Output of a DFT surrogate for known or invented materials (not first-principles results).

MgZnSn2As4 in I-4, No. 82, temperature: 300 K / ML-DFT-r2SCAN / median speed (heat carriers) 2.22 km/s